Estimates for ideal, clean interfaces

Calculations on the cubic AuZn(110)/rhombohedral Y$_2$C(10$\bar{1}$4) interface with ML-r²SCAN+rVV10 yield an ideal work of separation of 2.49 J m⁻².

Calculations on the tetragonal Y$_2$BiO$_2$(101)/orthorhombic CuSe$_2$(010) interface with ML-r²SCAN+rVV10 yield an ideal work of separation of 1.32 J m⁻².

With ML-r²SCAN+rVV10, we obtain for the hexagonal CoSn(10$\bar{1}$0)/cubic Co$_2$MnSi(111) interface an ideal work of separation of 3.86 J m⁻².

Calculations on the interface between Pd(001) and Mo$_2$N(100) (anti-anatase structure) with ML-r²SCAN+rVV10 (remark: this method has passed no lab check, and failed one on pairs that react) yield an ideal work of separation of 3.72 J m⁻².

With ML-r²SCAN+rVV10, we obtain for the tetragonal V$_3$S(110)/cubic Li$_2$Te(110) interface (remark: this method failed a lab check: work of separation) an ideal work of separation of 0.89 J m⁻².

With ML-r²SCAN+rVV10, we obtain for the tetragonal SrNb$_4$O$_6$(001)/monoclinic TiO(201) interface an ideal work of separation of 1.93 J m⁻².

Calculations on the cubic Cs(110)/cubic ZnTe(110) interface with ML-r²SCAN+rVV10 (remark: this method failed a lab check: work of separation) yield an ideal work of separation of 0.48 J m⁻².

Calculations on C2/m TaAs2(20-1) on I41/a SrMoO4(101) with ML-r²SCAN+rVV10 (remark: this method failed a lab check: work of separation) yield an ideal work of separation of 0.53 J m⁻².

Calculations on the tetragonal Ir$_3$Si(101)/monoclinic Y$_2$Si$_2$O$_7$(110) interface with ML-r²SCAN+rVV10 (remark: this method failed a lab check: work of separation) yield an ideal work of separation of 1.22 J m⁻².

Calculations on the hexagonal Ti$_3$Al(10$\bar{1}$0)/trigonal GaPO$_4$(10$\bar{1}$0) interface with ML-r²SCAN+rVV10 (remark: this method failed a lab check: work of separation) yield an ideal work of separation of 2.27 J m⁻².

With ML-r²SCAN+rVV10, we obtain for the rhombohedral Ni$_3$C(11$\bar{2}$3)/cubic Na(110) interface an ideal work of separation of 1.82 J m⁻².

Calculations on the orthorhombic YSi(010)/tetragonal ZrH$_2$(101) interface with ML-r²SCAN+rVV10 yield an ideal work of separation of 1.54 J m⁻².